Calculated results with some random noise added

## monoclinic hafnium oxide, complex of magnesium replacing hafnium and a copper interstitial (Mg_Hf–Cu_i)
approximate HSE06 results
association energy for Mg_Hf′′ + Cu_i′ ⇌ (Mg_Hf–Cu_i)′′′ (isolated defects minus complex): 0.28 eV

## BN (F-43m), S on N's site next to a vacancy of B
approximate HSE06 results
remark: S_N–v_B(0) has rearranged away from the named sites
association energy for S_N^{•} + V_B′ ⇌ (S_N–V_B)^{×} (isolated defects minus complex): 4.21 eV

## fluorite calcium fluoride, complex of lanthanum replacing calcium and a vacancy on the calcium sublattice (La_Ca–V_Ca)
approximate HSE06 results
association energy for La_Ca^{•} + V_Ca′′ ⇌ (La_Ca–V_Ca)′ (isolated defects minus complex): 1.47 eV

## sapphire (alumina), complex of yttrium replacing aluminum and zinc replacing aluminum (Y_Al–Zn_Al)
approximate HSE06 results
association energy for Y_Al^{•} + Zn_Al^{•} ⇌ (Y_Al–Zn_Al)^{••} (isolated defects minus complex): -0.02 eV

## diamond cubic Si (Fd-3m), Sb on Si's site next to interstitial F
approximate HSE06 results
association energy for Sb_Si^{•} + F_i′ ⇌ (Sb_Si–F_i)^{×} (isolated defects minus complex): 0.75 eV

## 2H-molybdenum disulfide, complex of fluorine replacing sulfur and nitrogen replacing sulfur (F_S–N_S)
approximate HSE06 results
association energy for Fermi energy at the conduction band edge (isolated defects minus complex): 0.34 eV

## α-gallium nitride, complex of fluorine replacing nitrogen and manganese replacing gallium (F_N–Mn_Ga)
approximate HSE06 results
association energy for F_N^{••} + Mn_Ga^{×} ⇌ (F_N–Mn_Ga)^{••} (isolated defects minus complex): 0.87 eV

## zinc-blende aluminum arsenide (F-43m), complex of beryllium replacing aluminum and a hydrogen interstitial (Be_Al–H_i)
approximate HSE06 results
association energy for neutral pair from neutral constituents (isolated defects minus complex): 2.95 eV

## diamond (carbon), complex of phosphorus at a substitutional site and phosphorus at a substitutional site (P_C–P_C)
approximate HSE06 results
remark: P_C–P_C(0) has rearranged away from the named sites; the host may rearrange around P_C–P_C(0)
association energy for P_C^{×} + P_C^{×} ⇌ (P_C–P_C)^{×} (isolated defects minus complex): 1.96 eV

## 4H-silicon carbide, complex of aluminum replacing silicon and interstitial carbon (Al_Si–C_i)
approximate HSE06 results
association energy for Al_Si′ + C_i^{••} ⇌ (Al_Si–C_i)^{•} (isolated defects minus complex): 1.07 eV

## 2H-tungsten diselenide (P6_3/mmc), complex of niobium replacing tungsten and a vacancy on the tungsten sublattice (Nb_W–V_W)
approximate HSE06 results
association energy for Nb_W′ + V_W^{×} + h⁺ ⇌ (Nb_W–V_W)^{×} (isolated defects minus complex): 0.68 eV

## wurtzite aluminum nitride, complex of oxygen replacing nitrogen and silicon replacing aluminum (O_N–Si_Al)
approximate HSE06 results
association energy for O_N′ + Si_Al^{•} ⇌ (O_N–Si_Al)^{×} (isolated defects minus complex): 1.57 eV

## alpha-quartz SiO2 (P3221), Al on Si's site next to C on O's site
approximate HSE06 results
association energy for Al_Si′ + C_O^{••} ⇌ (Al_Si–C_O)^{•} (isolated defects minus complex): 2.37 eV

## monoclinic zirconia, complex of carbon replacing oxygen and fluorine replacing oxygen (C_O–F_O)
approximate HSE06 results
remark: C_O–F_O(+7) may not be converged; C_O(+6) may not be converged
association energy for C_O^{••••••} + F_O^{•} ⇌ (C_O–F_O)^{•••••••} (isolated defects minus complex): -0.74 eV

## HfSiO4 (hafnium silicate) (I4_1/amd), complex of a vacancy on the hafnium sublattice and a hydrogen interstitial (V_Hf–H_i)
approximate HSE06 results
remark: the host may rearrange around v_Hf–H_i(+2); the host may rearrange around v_Hf(+2)
association energy for Fermi energy at the valence band edge (isolated defects minus complex): 0.56 eV

## β-gallium oxide, complex of magnesium replacing gallium and zinc replacing gallium (Mg_Ga–Zn_Ga)
approximate HSE06 results
association energy for Mg_Ga^{×} + Zn_Ga^{×} ⇌ (Mg_Ga–Zn_Ga)^{×} (isolated defects minus complex): 0.55 eV